Machine-learning estimates (not first-principles results).

Within ML-DFT-r2SCAN, tetragonal Cr-Ni-Pd compound CrNi6Pd (P4/mmm, No. 123) is found to have a plasma energy ħω_p of 4.2 eV.